Estimates for ideal, clean interfaces

Within ML-r2SCAN+rVV10, WC-type MoP(10-11)/cubic PbSe(110) (remark: this method failed a lab check: work of separation) is found to have an interface separation energy of 1.65 J m-2.